Crystal, Space group, Case, Functional, Remark, Result
CaZnSn2P4, I-4, point defect V_Zn, ML-HSE06, further charges may be stable, donor level (+/0) above E_v 0.55 eV
Si3N4(10−10) (α-silicon nitride type) with a Cu3Au(111) overlayer, -, -, ML-r2SCAN+rVV10 with HSE06 band edges, -, n-type Schottky barrier height 4.21 eV